crystal	theory	remark	tensile modulus [GPa]
amorphous hafnium niobium yttrium silicon oxide (Nb/(Hf+Nb+Y+Si) = 0.29, Y/(Hf+Nb+Y+Si) = 0.21, Si/(Hf+Nb+Y+Si) = 0.07)	ML-r²SCAN+rVV10	a learned potential made the glass	113
amorphous silicon aluminum boron hafnium oxide (Al/(Si+Al+B+Hf) = 0.17, B/(Si+Al+B+Hf) = 0.11, Hf/(Si+Al+B+Hf) = 0.07)	ML-r²SCAN+rVV10	a learned potential made the glass	67
a-As-Se-Ge (29 at.% Se and 21 at.% Ge, balance As)	ML-r²SCAN+rVV10	a learned potential made the glass	26.8
a-In-Si-Ge-Sb (30 at.% Si, 17 at.% Ge and 6 at.% Sb, balance In)	ML-r²SCAN+rVV10	a learned potential made the glass	58
a-SiAlON (23.8 at.% Si, 15.9 at.% Al, 38 at.% O and 22.3 at.% N)	ML-r²SCAN+rVV10	a learned potential made the glass	157
amorphous Al50Hf35Zr15 oxynitride with 45% N	ML-r²SCAN+rVV10	a learned potential made the glass	165
amorphous magnesium gallium indium oxide (Ga/(Mg+Ga+In) = 0.37, In/(Mg+Ga+In) = 0.19)	ML-r²SCAN+rVV10	a learned potential made the glass	117
amorphous S75W25 oxide	ML-r²SCAN+rVV10	a learned potential made the glass	39.0
amorphous zinc hafnium oxide (Zn₀.₇₉Hf₀.₂₁O₁.₂₁)	ML-r²SCAN+rVV10	a learned potential made the glass	99
amorphous tantalum zirconium hafnium oxide (Ta₀.₇₆Zr₀.₁₈Hf₀.₀₆O₂.₃₈)	ML-r²SCAN+rVV10	a learned potential made the glass	100
amorphous Hf70P30 oxynitride with 50% N	ML-r²SCAN+rVV10	a learned potential made the glass	149
a-Ta-Se-Te (36 at.% Se and 28 at.% Te, balance Ta)	ML-r²SCAN+rVV10	a learned potential made the glass	43.7
a-LuHfON (20.5 at.% Lu, 17.4 at.% Hf, 55.3 at.% O and 6.8 at.% N)	ML-r²SCAN+rVV10	a learned potential made the glass	134
amorphous Zn38Si33Ti26Ge3 oxide	ML-r²SCAN+rVV10	a learned potential made the glass	85
amorphous Fe59B22Ti9Y10	ML-DFT-r2SCAN	a learned potential made the glass; the modulus is about 15% above a fully relaxed glass's	129
a-HfLuSiON (35.3 at.% Hf, 1.9 at.% Lu, 1.6 at.% Si, 30.6 at.% O and 30.6 at.% N)	ML-r²SCAN+rVV10	a learned potential made the glass	164
amorphous Si80Zr20 oxynitride with 76% N	ML-r²SCAN+rVV10	a learned potential made the glass	187
amorphous Fe72B14Si14	ML-DFT-r2SCAN	a learned potential made the glass; the modulus is about 15% above a fully relaxed glass's	170
a-Zr-B-H-Co (27 at.% B, 18 at.% H and 3 at.% Co, balance Zr, ρ = 2.111 g/cm³)	ML-r²SCAN+rVV10	a learned potential made the glass	123
amorphous indium tin germanium oxide (Sn/(In+Sn+Ge) = 0.32, Ge/(In+Sn+Ge) = 0.09)	ML-r²SCAN+rVV10	a learned potential made the glass	111
non-crystalline Hf0.6Zr0.35La0.05O0.97N0.67	ML-r²SCAN+rVV10	a learned potential made the glass	152
amorphous silicon lead oxide (Si₀.₈₄Pb₀.₁₆O₁.₈₄)	ML-r²SCAN+rVV10	a learned potential made the glass	54
a-SiBON (32 at.% Si, 7 at.% B, 33.5 at.% O and 27.4 at.% N)	ML-r²SCAN+rVV10	a learned potential made the glass	131
amorphous Si41Se37S22	ML-r²SCAN+rVV10	a learned potential made the glass	19.6
non-crystalline SiO2–La2O3–SrO–Y2O3 (82.2 mol% SiO2, 5.9 mol% La2O3, 9.7 mol% SrO, 2.2 mol% Y2O3)	ML-r²SCAN+rVV10	a learned potential made the glass	67
amorphous Ti63Hf26Lu11 oxide	ML-r²SCAN+rVV10	a learned potential made the glass	129
Ni-Ta-B metallic glass (28 at.% Ta and 7 at.% B, balance Ni)	ML-DFT-r2SCAN	a learned potential made the glass; the modulus is about 15% above a fully relaxed glass's	150
amorphous indium tin bismuth oxide (Sn/(In+Sn+Bi) = 0.28, Bi/(In+Sn+Bi) = 0.17)	ML-r²SCAN+rVV10	a learned potential made the glass	96
a-Se-Sb (21 at.% Sb, balance Se)	ML-r²SCAN+rVV10	a learned potential made the glass	16.3
amorphous silicon tantalum oxide (Si₀.₇₆Ta₀.₂₄O₂.₁₂)	ML-r²SCAN+rVV10	a learned potential made the glass	67
a-Ga-B-Ni (44 at.% B and 10 at.% Ni, balance Ga)	ML-DFT-r2SCAN	a learned potential made the glass; the modulus is about 15% above a fully relaxed glass's	123
a-Ge-Te-S (45 at.% Te and 6 at.% S, balance Ge)	ML-r²SCAN+rVV10	a learned potential made the glass	29.8